Calculated results with some random noise added

HfSiO4 (I41/amd), Al atom occupying a Si lattice site complexed with an Y atom occupying a Hf lattice site by approximate HSE (remark: the host may rearrange around Al_Si–Y_Hf(+1)) → binding energy for EF at the VBM (isolated defects minus complex) 0.39 eV
m-HfO2, Ba atom occupying a Hf lattice site complexed with a Mg atom occupying a Hf lattice site by approximate HSE (remark: the host may rearrange around Ba_Hf–Mg_Hf(-2); the host may rearrange around Ba_Hf(0)) → binding energy for (Ba_Hf-Mg_Hf)^-2 from Ba_Hf^0 + Mg_Hf^-2 (isolated defects minus complex) 1.99 eV
ZrHfO4 (Pc), W atom occupying a Hf lattice site complexed with an Y atom occupying a Zr lattice site, alloy with ordered site occupancy by approximate HSE (remark: some electrons of W_Hf–Y_Zr(-7) may be the host's own; W_Hf–Y_Zr(-7) may not be converged; some electrons of W_Hf(-6) may be the host's own; W_Hf(-6) may not be converged; the host may rearrange around W_Hf(-6)) → binding energy for EF at the CBM (isolated defects minus complex) -0.3 eV
cubic InP (F-43m), Se atom occupying a P lattice site complexed with a Zn atom occupying an In lattice site by approximate HSE → binding energy for (Se_P-Zn_In)^0 from Se_P^+1 + Zn_In^-1 (isolated defects minus complex) 0.22 eV
cubic BAs (F-43m), Si atom occupying a B lattice site complexed with a Si atom occupying a B lattice site by approximate HSE → binding energy for neutral defects (isolated defects minus complex) 0.31 eV
4H-SiC, antisite Si on the C sublattice complexed with a C interstitial by approximate HSE (remark: Si_C–C_i(+2) has rearranged away from the named sites) → binding energy for (Si_C-C_i)^+2 from Si_C^0 + C_i^+2 (isolated defects minus complex) 3.39 eV
monoclinic ZrO2 (P21/c), Cl atom occupying an O lattice site complexed with the O vacancy by approximate HSE (remark: Cl_O–v_O(+5) may not be converged; the host may rearrange around Cl_O(+3)) → binding energy for Fermi level at the host's own trapped hole's level (isolated defects minus complex) -0.55 eV
diamond-cubic Ge (Fd-3m), substitutional In dopant complexed with a substitutional Sn dopant by approximate HSE → binding energy for neutral defects (isolated defects minus complex) -0.49 eV
2H-WSe2, Cl atom occupying a Se lattice site complexed with the W vacancy by approximate HSE → binding energy for (Cl_Se-V_W)^0 from Cl_Se^+1 + V_W^-1 (isolated defects minus complex) 1.96 eV
rhombohedral AlLaO3 (R-3c), H interstitial complexed with the H interstitial by approximate HSE → binding energy for neutral defects (isolated defects minus complex) 4.29 eV
diamond cubic Si (Fd-3m), substitutional S dopant complexed with a substitutional Se dopant by approximate HSE → binding energy for (S_Si-Se_Si)^+2 from S_Si^+1 + Se_Si^+1 (isolated defects minus complex) 2.45 eV
MgO (Fm-3m), B atom occupying a Mg lattice site complexed with the O vacancy by approximate HSE (remark: B_Mg–v_O can rearrange into a lower defect) → binding energy for (B_Mg-V_O)^+2 from B_Mg^+1 + V_O^+1 (isolated defects minus complex) 0.42 eV
rutile GeO2 (P42/mnm), As on Ge's site next to Ga on Ge's site by approximate HSE → binding energy for EF at the CBM (isolated defects minus complex) -0.07 eV
Si2N2O (Cmc21), C on N's site next to N on O's site by approximate HSE → binding energy for (C_N-N_O)^0 from C_N^0 + N_O^0 (isolated defects minus complex) -0.15 eV
hexagonal La2O3 (P-3m1), Sr atom occupying a La lattice site complexed with the H interstitial by approximate HSE (remark: the host may rearrange around Sr_La–H_i(+1)) → binding energy for (Sr_La-H_i)^+1 from Sr_La^0 + H_i^+1 (isolated defects minus complex) 0.38 eV
ZnGaInO4 (P2/m), Mg atom occupying a Zn lattice site complexed with a N atom occupying an O lattice site, alloy with ordered site occupancy by approximate HSE (remark: Mg_Zn–N_O(+5) has rearranged away from the named sites; Mg_Zn–N_O(+5) may not be converged; N_O(+5) may not be converged) → binding energy for (Mg_Zn-N_O)^+5 from Mg_Zn^0 + N_O^+5 (isolated defects minus complex) -0.95 eV
alpha-Al2O3, Ti atom occupying an Al lattice site complexed with a Zr atom occupying an Al lattice site by approximate HSE → binding energy for (Ti_Al-Zr_Al)^+1 from Ti_Al^0 + Zr_Al^+1 (isolated defects minus complex) 0.22 eV
low quartz (SiO2), As atom occupying a Si lattice site complexed with a B atom occupying a Si lattice site by approximate HSE → binding energy for (As_Si-B_Si)^0 from As_Si^+1 + B_Si^-1 (isolated defects minus complex) 1.41 eV
B4 ZnO, Na atom occupying a Zn lattice site complexed with a Si atom occupying a Zn lattice site by approximate HSE (remark: a level of Na_Zn may be missing) → binding energy for EF at the VBM (isolated defects minus complex) 1.2 eV
bixbyite In2O3 (Ia-3), N atom occupying an O lattice site complexed with a Zn atom occupying an In lattice site by approximate HSE → binding energy for (N_O-Zn_In)^+2 from N_O^+3 + Zn_In^-1 (isolated defects minus complex) 2.59 eV
hexagonal GaN, S atom occupying a N lattice site complexed with a N interstitial by approximate HSE → binding energy for (S_N-N_i)^+1 from S_N^+1 + N_i^0 (isolated defects minus complex) -0.56 eV
2H-MoS2, F atom occupying a S lattice site complexed with a Ti atom occupying a Mo lattice site by approximate HSE → binding energy for EF at midgap (isolated defects minus complex) 0.96 eV
beta-Ga2O3 (C2/m), Zn atom occupying a Ga lattice site complexed with the Ga vacancy by approximate HSE (remark: Zn_Ga–v_Ga(-4) may not be converged; Zn_Ga–v_Ga can rearrange into a lower defect; v_Ga can rearrange into a lower defect) → binding energy for EF at the CBM (isolated defects minus complex) -0.94 eV
C (Fd-3m), Al on C's site next to P on C's site by approximate HSE → binding energy for (Al_C-P_C)^0 from Al_C^-1 + P_C^+1 (isolated defects minus complex) -0.56 eV
cubic Sc2O3, F atom occupying an O lattice site complexed with a Zr atom occupying a Sc lattice site by approximate HSE → binding energy for (F_O-Zr_Sc)^+2 from F_O^+1 + Zr_Sc^+1 (isolated defects minus complex) -0.63 eV
cubic GaSb, Si atom occupying a Sb lattice site complexed with the Sb vacancy by approximate HSE (remark: Si_Sb–v_Sb(-2) can rearrange into a lower defect; the host may rearrange around Si_Sb–v_Sb(-2); Si_Sb–v_Sb can rearrange into a lower defect; v_Sb(-1) can rearrange into a lower defect; v_Sb can rearrange into a lower defect) → binding energy for (Si_Sb-V_Sb)^-2 from Si_Sb^-1 + V_Sb^-1 (isolated defects minus complex) 0.03 eV
zinc-blende GaAs (F-43m), S atom occupying an As lattice site complexed with the H interstitial by approximate HSE → binding energy for (S_As-H_i)^+2 from S_As^+1 + H_i^+1 (isolated defects minus complex) -0.37 eV
zinc-blende SiGe (F-43m), F interstitial complexed with the O interstitial, alloy with ordered site occupancy by approximate HSE (remark: F_i can rearrange into a lower defect) → binding energy for EF at midgap (isolated defects minus complex) 0.65 eV
zinc-blende CdTe (F-43m), F atom occupying a Te lattice site complexed with the Cd vacancy by approximate HSE → binding energy for (F_Te-V_Cd)^-1 from F_Te^+1 + V_Cd^-2 (isolated defects minus complex) 1.33 eV
wurtzite AlN (P63mc), Be atom occupying an Al lattice site complexed with a Zr atom occupying an Al lattice site by approximate HSE → binding energy for (Be_Al-Zr_Al)^+1 from Be_Al^0 + Zr_Al^+1 (isolated defects minus complex) -0.23 eV